Surrogate-model predictions

estimated HSE06 predicts that a Ti_Hf substitution beside Be substituting for Hf in monoclinic HfO2 has a neutral complex dissociation energy of 0.44 eV.

ML-HSE06 gives magnesium on the carbon site paired with substitutional selenium on the carbon sublattice in 3C-SiC in F-43m a binding energy of the pair in charge state +3 of -0.2 eV.

estimated HSE06 predicts that an interstitial Mn atom and the Ni_i defect side by side in diamond cubic Si has a binding energy for Mn_i(+1) + Ni_i(0) → Mn_i–Ni_i(+1) of 0.32 eV.

ML-predicted HSE06 predicts that carbon at a silicon site paired with yttrium in place of one silicon atom in alpha-quartz SiO2 in P3221 has a binding energy of the complex formed via C_Si(0) + Y_Si(0) → C_Si–Y_Si(0) of 1.52 eV.

ML-estimated HSE06 gives the 1NN complex of an extra Be atom between lattice sites with the Mn interstitial in hexagonal GaN a binding energy (positive if they attract) (Be_i(+2) + Mn_i(+2) → Be_i–Mn_i(+4)) of -1.38 eV.